Rough figures, taken from calculations and perturbed at random.

The value we adopt for the approximate DFT-HSE06 metastable transition level below conduction band (+4/+3) of C on O's site next to Sc on Hf's site in HfZrO4 (Pc, an ordered alloy) (remark: the host may rearrange around C_O–Sc_Hf(+3)) is about 3.98 eV.
Our approximate DFT-HSE06 estimate of the metastable transition level below conduction band (+1/0) for a vacancy–Al defect pair (Vac(O)–Al(Si)) in alpha-quartz silica (No. 154) is 4.1 eV.
Using approximate DFT-HSE06, we find that the metastable transition level below conduction band (+2/+1) for a vacancy–Cl defect pair (Vac(Te)–Cl(Te)) in zinc-blende cadmium telluride (No. 216) (remark: the host may rearrange around Cl_Te–v_Te(+1)) is about 1.19 eV.
Method: approximate DFT-HSE06; property: metastable transition level below conduction band (+1/0); structure: a Hf–Ga defect pair (Hf(Al)–Ga(Al)) in theta-aluminum oxide; value: 1.4 eV.
For a Ga–C defect pair (Ga(Al)–C(O)) in corundum (aluminum oxide), approximate DFT-HSE06 gives the metastable transition level below conduction band (+2/+1) as about 4.54 eV.
Note that the approximate DFT-HSE06 metastable transition level below conduction band (+1/0) for a Cl–Cl defect pair (Cl(S)–Cl(S)) in zinc-blende ZnS (No. 216) (remark: the host may rearrange around Cl_S–Cl_S(0)) is about 1.15 eV.
Density functional theory with approximate DFT-HSE06 puts the metastable transition level below conduction band (+2/+1) for a Si–F defect pair (Si(C)–F(C)) in 4H-silicon carbide (No. 186) at 2.89 eV.
In the case of N on O's site next to a vacancy of O in InGaZnO4 (P2/m, an ordered alloy), the metastable transition level below conduction band (+1/0) from approximate DFT-HSE06 is about 0.2 eV.
[approximate DFT-HSE06] The metastable transition level below conduction band (-1/-2) for a H–Li defect pair (H(i)–Li(Be)) in wurtzite beryllium oxide is 3.86 eV.
With exchange and correlation described by approximate DFT-HSE06, the metastable transition level below conduction band (+1/0) for a H–F defect pair (H(i)–F(O)) in bromellite (beryllium oxide) is 6.59 eV.
With exchange and correlation described by approximate DFT-HSE06, the metastable transition level below conduction band (-1/-2) for interstitial H next to interstitial H in h-BN (P63/mmc) is 1.54 eV.
Method: approximate DFT-HSE06; property: metastable transition level below conduction band (+1/0); structure: a H interstitial defect in o-hafnia (No. 29); value: 0.9 eV.
Based on approximate DFT-HSE06, the metastable transition level below conduction band (-1/-2) for a Hf–C defect pair (Hf(Al)–C(O)) in α-aluminum oxide is estimated at 0.30 eV.
Estimated metastable transition level below conduction band (-2/-3) for an O–Si defect pair (O(i)–Si(La)) in A-type lanthana (remark: the host may rearrange around Si_La–O_i(-3)) (approximate DFT-HSE06): about 0.8 eV.
Going by approximate DFT-HSE06, the metastable transition level below conduction band (0/-1) for an O–F defect pair (O(i)–F(O)) in bixbyite yttria (remark: the host may rearrange around F_O–O_i(0); F_O–O_i(-1) has rearranged away from the named sites) should be about 4.49 eV.
Density functional theory with approximate DFT-HSE06 puts the metastable transition level below conduction band (-1/-2) for a H–Si defect pair (H(i)–Si(Hf)) in hafnon (hafnium silicate) at about 0.3 eV.
